Surrogate-model predictions

[ML-r2SCAN+rVV10] BeSe(110) (F-43m)/Bi4Si3O12(110) (I-43d) interface: work of separation per unit area = 0.9 J m-2
[ML-r2SCAN+rVV10] Al(100) (Fm-3m)/KAuO2(010) (Pmmm) interface (remark: this method failed a lab check: work of separation): work of separation per unit area = 0.2 J m-2
[ML-r2SCAN+rVV10] P4/mmm MnGa(001) on Fm-3m Au(110): work of separation per unit area = 3.4 J m-2
[ML-r2SCAN+rVV10] Nb(110) (Im-3m)/Ba2MgWO6(110) (Fm-3m) interface (remark: this method failed a lab check: work of separation): work of separation per unit area = 1.9 J m-2
[ML-r2SCAN+rVV10] R-3m PtCoO2(01-12) on P4/mmm PdHg(101): work of separation per unit area = 1.6 J m-2
[ML-r2SCAN+rVV10] IrO2(100) (P4_2/mnm)/MgB2(10-10) (P6/mmm) interface: work of separation per unit area = 4 J m-2
[ML-r2SCAN+rVV10] Cr5B3(101) (I4/mcm)/ZnO(11-20) (P6_3mc) interface (remark: this method failed a lab check: work of separation): work of separation per unit area = 2.8 J m-2
[ML-r2SCAN+rVV10] La(0001) (P6_3/mmc)/NbGe2(10-10) (P6_222) interface: work of separation per unit area = 2.9 J m-2
[ML-r2SCAN+rVV10] Cu3VS4(110) (P-43m)/CuCl(110) (F-43m) interface: work of separation per unit area = 0.6 J m-2
[ML-r2SCAN+rVV10] Ta2B(001) (I4/mcm)/ZnSe(110) (F-43m) interface (remark: this method failed a lab check: work of separation): work of separation per unit area = 2.3 J m-2
[ML-r2SCAN+rVV10] Li(110) in contact with Ta-terminated TaN(10−12) (tungsten carbide type) (remark: this method has passed no lab check, and failed one on pairs that react): interface separation energy = 2.2 J m-2
[ML-r2SCAN+rVV10] PdTe(10-10) (P6_3/mmc)/RbNdO2(0001) (R-3m) interface (remark: this method failed a lab check: work of separation): work of separation per unit area = 0.5 J m-2